| compound | functional | remark | n-SBH [eV] |
|---|---|---|---|
| ScNi2–GaN (000-1) interface | ML-r2SCAN with HSE06 band edges | this method failed a lab check | 0.32 |
| NiAl–Ge (111) interface | ML-r2SCAN with HSE06 band edges | this method failed a lab check | 0.56 |
| YIr2–Ge (100) interface | ML-r2SCAN with HSE06 band edges | this method failed a lab check | 0.38 |
| RuSb–β-Ga2O3 (100) interface | ML-r2SCAN with HSE06 band edges | this method failed a lab check | 1.02 |
| BaGe6–4H-SiC (0001) interface | ML-r2SCAN with HSE06 band edges | this method failed a lab check | 0.92 |
| ScB2–Si (100) interface, with Cl segregation | ML-r2SCAN with HSE06 band edges | this method failed a lab check | 0.36 |
| ScNi5–AlN (000-1) interface | ML-r2SCAN with HSE06 band edges | this method failed a lab check | 1.97 |
| Re3B–Ge (111) interface | ML-r2SCAN with HSE06 band edges | this method failed a lab check | 0.60 |
| TaMoN–Si (110) interface, with Al segregation | ML-r2SCAN with HSE06 band edges | this method failed a lab check | 0.52 |
| LaPt5–H-terminated diamond (100) interface | ML-r2SCAN with HSE06 band edges | this method failed a lab check | 4.17 |
| LaC2–In2AsP (110) interface | ML-r2SCAN with HSE06 band edges | this method failed a lab check | -0.25 |
| K–c-BN (110) interface | ML-r2SCAN with HSE06 band edges | this method failed a lab check | 1.21 |